crystal; space group; system; functional; remark; result
Co4OAs2; #194; (10-15) surface; ML-r2SCAN; -; electron work function 4.68 eV
amorphous Hf16.7Sr9.8La9.5Nb1.9O62.1; -; -; ML-r2SCAN; a learned potential made the glass; εs 18.6
monolayer PtSe2 on In(001); -; -; ML-r2SCAN+rVV10 with HSE06 band edges; this method failed a lab check; barrier height ΦBn 0.69 eV
PdBi2/In2AsP(001) interface; -; -; ML-r2SCAN; -; interfacial energy 0.65 J m⁻²